Within ML-r²SCAN+rVV10, SrGa$_2$N$_2$(10$\bar{2}$) surface (space group P2$_1$/c) (from the bulk band edges) is found to have a valence band maximum below the vacuum level of 3.4 eV.
Within ML-r²SCAN, the (0001) surface of WSe2Br6O6 (space group P32) (from the bulk band edges) is found to have a valence band maximum below the vacuum level of 7.0 eV.
Within ML-HSE06, KNa$_2$Li$_3$Ag$_3$Sb$_3$S$_{12}$(010) surface (space group P$\bar{1}$) (from the bulk band edges) is found to have a valence band maximum below the vacuum level of 5.8 eV.
SnIrS(100) surface (space group P2$_1$/c) (from the bulk band edges) was studied in ML-HSE06, where its valence band maximum below the vacuum level equals 5.2 eV.
Within ML-r²SCAN, the (0001) surface plane of CsAsP2O8 (space group P-3) (from the bulk band edges) is found to have a valence band maximum below the vacuum level of 5.6 eV.
Within ML-HSE06, the (031) surface of NiHfTiO5 (space group Pnma) (from the bulk band edges) is found to have a valence band maximum below the vacuum level of 7.6 eV.
Within ML-HSE06, BaPb(BO$_3$)$_2$(01$\bar{1}$2) surface (space group R$\bar{3}$) (from the bulk band edges) is found to have a valence band maximum below the vacuum level of 7.9 eV.
Within ML-HSE06, Fe$_2$Mo$_4$O$_{15}$(011) surface (space group P2$_1$/c) (from the bulk band edges) is found to have a valence band maximum below the vacuum level of 9.9 eV.
Within ML-r²SCAN, B$_3$AlAs$_4$(100) surface (space group P$\bar{4}$3m) (from the bulk band edges) is found to have a valence band maximum below the vacuum level of 5.1 eV.
Within ML-r²SCAN, Sn(AsO$_4$)F(001) surface (space group Pnma) (from the bulk band edges) is found to have a valence band maximum below the vacuum level of 9.6 eV.
The (100) surface of C6H12Cl2PbTe2 (space group Cmc21) (from the bulk band edges) was studied in ML-HSE06, where its valence band maximum below the vacuum level equals 5.3 eV.
LiYZnAs$_2$(01$\bar{1}$3) surface (space group P3m1) (from the bulk band edges) was studied in ML-HSE06, where its valence band maximum below the vacuum level equals 4.0 eV.
Within ML-HSE06, RuIn$_3$(100) surface (space group P4$_2$/mnm) (from the bulk band edges) is found to have a valence band maximum below the vacuum level of 4.3 eV.
Within ML-HSE06, Ti$_3$Ge$_7$O$_{20}$(100) surface (space group Cmmm) (from the bulk band edges) is found to have a valence band maximum below the vacuum level of 9.0 eV.
The (001) surface of BaAg2SiSe4 (space group I222) (from the bulk band edges) was studied in ML-r²SCAN+rVV10, where its valence band maximum below the vacuum level equals 4.5 eV.
Within ML-HSE06, La$_3$ZnInS$_7$(10$\bar{1}$0) surface (space group P6$_3$) (from the bulk band edges) is found to have a valence band maximum below the vacuum level of 6.2 eV.
The (10-11) surface of Tl2NiBrCl2F (space group R3m) (from the bulk band edges) was studied in ML-r²SCAN+U+rVV10, where its valence band maximum below the vacuum level equals 6.5 eV.
LuGaO$_3$(0001) surface (space group P6$_3$/mmc) (from the bulk band edges) was studied in ML-HSE06, where its valence band maximum below the vacuum level equals 7.4 eV.
CsNb(PSe$_4$)$_2$(101) surface (space group C2/m) (from the bulk band edges) was studied in ML-r²SCAN, where its valence band maximum below the vacuum level equals 5.4 eV.
Within ML-HSE06, Cs$_3$BN$_2$(110) surface (space group C2/c) (from the bulk band edges) is found to have a valence band maximum below the vacuum level of 2.1 eV.
Within ML-r²SCAN, Ca$_2$(O$_2$)F$_2$(110) surface (space group C2/m) (from the bulk band edges) is found to have a valence band maximum below the vacuum level of 5.5 eV.
Within ML-r²SCAN+rVV10, the (20-1) surface of GaBi2O4F (space group C2/m) (from the bulk band edges) is found to have a valence band maximum below the vacuum level of 6.6 eV.
RbKSiTeS$_2$(010) surface (space group C2/m) (from the bulk band edges) was studied in ML-r²SCAN+rVV10, where its valence band maximum below the vacuum level equals 4.2 eV.
Within ML-r²SCAN, the (111) surface of KAcTe2 (space group Fd-3m) (from the bulk band edges) is found to have a valence band maximum below the vacuum level of 3.5 eV.
C$_{30}$H$_{28}$Si$_2$Bi$_6$O$_{10}$(001) surface (space group P$\bar{1}$) (from the bulk band edges) was studied in ML-HSE06, where its valence band maximum below the vacuum level equals 5.3 eV.
Within ML-HSE06, the (110) surface of Na4W2O6S2·3H2O (space group C2/c) (from the bulk band edges) is found to have a valence band maximum below the vacuum level of 7.0 eV.
BaNb$_2$O$_6$(0001) surface (space group P$\bar{3}$1m) (from the bulk band edges) was studied in ML-r²SCAN, where its valence band maximum below the vacuum level equals 4.7 eV.
AgGeSbS$_5$(001) surface (space group C2/c) (from the bulk band edges) was studied in ML-r²SCAN, where its valence band maximum below the vacuum level equals 5.8 eV.
Within ML-r²SCAN, the (100) surface of Lu2O3 (space group C2/m) (from the bulk band edges) is found to have a valence band maximum below the vacuum level of 6.1 eV.
The (11-20) surface of ZnSe (space group P63mc) (from the bulk band edges) was studied in ML-r²SCAN+rVV10, where its valence band maximum below the vacuum level equals 5.9 eV.
The (101) surface of Ag2CdSiTeSe3 (space group P1) (from the bulk band edges) was studied in ML-r²SCAN, where its valence band maximum below the vacuum level equals 5.5 eV.
The (10-1) surface of Cs4Ru(CN)6 (space group C2/m) (from the bulk band edges) was studied in ML-r²SCAN, where its valence band maximum below the vacuum level equals 6.0 eV.